Cd$_{2}$FeAl$_{3}$O$_{8}$ in R$\bar{3}$m, (01$\bar{1}$5) facet, from the bulk band edges; ML-hybrid DFT (HSE06); ionization energy 6.83 eV
amorphous SiO$_{2}$–HfO$_{2}$ dielectric stack incorporating a layer of Gd–Ho–O with cation fractions of 50% Gd and 50% Ho; ML-DFT (r2SCAN) (remark: a learned potential made the glass; this method failed a lab check; the HfO2 is largely crystalline); gate threshold voltage shift -0.389 V
BiNiOTe in P4/nmm, (100) facet; ML-DFT (r2SCAN); E$_{surf}$ 0.38 J/m2
RuP$_{3}$ in P$\bar{1}$, substitutional sulfur on the phosphorus site; ML-r2SCAN with HSE06 band edges (remark: further charges may be stable); transition level ε(1+/0) measured from the VBM 1.82 eV
Sc$_{5}$BS$_{4}$ in I4/m, neutral vacant boron site, boron-rich environment; ML-DFT (r2SCAN); formation energy E$_{f}$ 1.46 eV
NdYSN in R$\bar{3}$m; ML-DFT (r2SCAN); intrinsic resistivity at 300 K 27.5 uOhm cm
K$_{6}$BaBr$_{8}$ in R$\bar{3}$; ML-r2SCAN+rVV10; m$_{h}$ 8.8 m_e
SnSe$_{2}$ monolayer/Ir (110); ML-r2SCAN+rVV10 with HSE06 band edges (remark: this method failed a lab check); electron injection barrier 0.27 eV
Fr$_{6}$CaNbSe$_{3}$O$_{11}$ in P2$_{1}$/c, substitutional nitrogen on the oxygen site; ML-r2SCAN+rVV10 with HSE06 band edges (remark: further charges may be stable); transition level ε(0/1-) measured from the VBM 1.35 eV
interface between TiW and a-ZrO$_{2}$, with 2 interfacial O atoms per nm²; ML-DFT (r2SCAN) (remark: a learned potential made the glass; this method failed a lab check); WF_eff 3.77 eV
Y2NiGa4 in Amm2; ML-DFT (r2SCAN); G-modulus 57 GPa
Sb$_{2}$S$_{3}$ (100) on top of YScO$_{3}$ (100); ML-r2SCAN+rVV10 with HSE06 band edges; valence band offset E$_{v}$(Sb$_{2}$S$_{3}$) − E$_{v}$(YScO$_{3}$) 1.78 eV
Ca2Pt4ZnGe3 in P-4m2; ML-DFT (r2SCAN); predicted VBM–CBM gap 0.00 eV
Y4GaC2S in P-6m2; ML-r2SCAN, quasi-harmonic to first order; r2SCAN-calculated average linear thermal expansivity at T = 300 K 9.6 ppm/°C
V$_{3}$Ga in P4/mmm, (100) facet; ML-DFT (r2SCAN); workfunction 3.86 eV
VBr$_{2}$ in bilayer form; ML-r2SCAN+rVV10 (remark: this method failed a lab check); separation work 0.205 J/m2
Cs$_{2}$CeMgUS$_{6}$ in C2/m, (100) facet; ML-r2SCAN+rVV10; E$_{surf}$ 0.43 J/m2
Zn$_{2}$CrAs$_{3}$O$_{8}$ in R$\bar{3}$; ML-r2SCAN+U and HSE06; ε$_{∞}$ 3.67
Pr$_{2}$O$_{2}$S in C2, (101) facet, from the bulk band edges; ML-hybrid DFT (HSE06) (remark: 4f levels left out); ionization energy 5.71 eV
Cu with S in solid solution (500 K); ML-DFT (r2SCAN); ΔG$_{seg}$ at grain boundaries -1.00 eV
ScInO$_{3}$ in Ibca; ML-DFT (r2SCAN); incompressibility 172 GPa
Al8As7P in F-43m, interstitial P; ML-hybrid DFT (HSE06) (remark: further charges may be stable); transition level ε(0/1-) measured from the VBM 1.15 eV
LiY$_{2}$V$_{6}$Al$_{7}$Sc$_{2}$ in Cmmm; ML-DFT (r2SCAN); intrinsic resistivity at 300 K 101 uOhm cm
MoTe$_{2}$ monolayer/Ti (11$\bar{2}$0); ML-r2SCAN+rVV10; work of adhesion W$_{adh}$ for rigid separation 2.40 J/m2